The following values are all machine-learning estimates of the named functional's results, rather than calculations or measurements. Some random noise has been added.

Note on interstitial C added to a monovacancy with three In substituted in its first shell in Ge (germanium): neutral-interstitial binding energy with ML-predicted HSE06 hybrid DFT is 3.8 eV.
If you need the segregation energy for Te on a host lattice site located at the Si(001)/Os boundary (remark: an idealized interface), ML-predicted r2SCAN meta-GGA gives -2.7 eV.
Using ML-predicted r2SCAN meta-GGA, we find that the work of separation for the Sn(100)/Ga-terminated Ti2GaC(0001) stack with 14.4 F atoms per square nanometre between the layers (remark: not checked against measurements) is 0.7 J/m^2.
When one S atom in place of a host Ge atom in the interfacial region of Y3Si5 (AlB2 type with ordered vacancies)/Ge(001) (remark: an idealized interface) is treated with ML-predicted r2SCAN meta-GGA, the interface segregation energy (referenced to the dopant inside the semiconductor, negative if the best interface site attracts it) is -4.4 eV.
For the segregation energy (dopant energy at the best interface site minus that inside the semiconductor) of a single W interstitial in the interfacial region of Zn0.7Zr0.3O1.3/Si(001) (remark: an idealized interface; a learned potential made the glass), ML-predicted r2SCAN meta-GGA yields -0.17 eV.
For Zr at an interstitial site at the interface of Ti2Ga3 (relaxed from COD 1522704) on Si(111) (remark: an idealized interface), the segregation energy per atom (most stable interface position minus a position inside the semiconductor) at the ML-predicted r2SCAN meta-GGA level of theory is -2.1 eV.
We consider a pair made of Ba at a substitutional site and O at a substitutional site in Ge, for which the ML-predicted HSE06 hybrid DFT binding energy Eb (neutral pair from neutral constituents, energy cost of separating the pair) is 3.4 eV.
ML-predicted HSE06 hybrid DFT | an interstitial Zn atom trapped by the vacancy-dopant cluster NV in germanium (Ge) | interstitial detachment energy (cost of moving the added interstitial far from the cluster, all species neutral) | 4.3 eV
For a system consisting of an interface between Y5Ge3 and Si(111) containing the Zn-on-Si substitution (remark: an idealized interface), the ML-predicted r2SCAN meta-GGA energy of segregation (dopant at the optimal interface site minus dopant in the semiconductor) is -2.3 eV.
Using ML-predicted HSE06 hybrid DFT, we find that the pair binding energy (positive = bound) for neutral pair from neutral constituents for a Na–B defect pair (NaGe–BGe) in zinc blende SiGe (an ordered alloy) is 1.1 eV.
The value we adopt for the ML-predicted HSE06 hybrid DFT neutral-interstitial binding energy of interstitial Co added to the PV complex in Si is 3.98 eV.
Here the segregation energy (final minus initial energy as the dopant leaves the semiconductor interior for the best interface site) for Co at an interstitial site at the buried interface of CaGe (CrB type)-covered Si(001) (remark: an idealized interface) is given by ML-predicted r2SCAN meta-GGA as -1.20 eV.
Checked the ML-predicted r2SCAN meta-GGA minimum segregation energy (interface minus semiconductor interior, at the most favourable site) for the B interstitial at the interface between Hf2La2O7 and Si(001) (remark: an idealized interface; a learned potential made the glass) and got -2.2 eV.
The entry for the hafnium-palladium pair (Hf_Si–Pd_Ge) in zinc-blende Si0.5Ge0.5 (chemically ordered alloy) records the ML-predicted HSE06 hybrid DFT binding energy E_b (neutral defects, positive if bound) as 1.5 eV.
The entry for an extra Co atom between lattice sites attached to the vacancy-dopant cluster Sn2V in diamond cubic Si (Fd-3m) (remark: all defects neutral) records the ML-predicted HSE06 hybrid DFT binding energy of the added interstitial as 2.54 eV.
In ML-predicted HSE06 hybrid DFT, the neutral-interstitial binding energy associated with the Pd interstitial bound to a vacancy with three N on neighbouring lattice sites in α-germanium is about 1.7 eV.
For Pd(111) in contact with OsO2(110) across an interface containing 0.30 ML of F (remark: this method has passed no lab check, and failed one on pairs that react), the separation energy per unit area (after relaxation, impurity kept on the side that minimizes the energy) at the ML-predicted r2SCAN+rVV10 level of theory is about 1.5 J/m^2.
With the ML-predicted HSE06 hybrid DFT functional, the association energy (neutral defects, positive if bound) for the Cr–Pt complex (Cr(i)–Pt(Ge)) in zinc blende SiGe (F-43m, ordered alloy phase) works out to 1.7 eV.
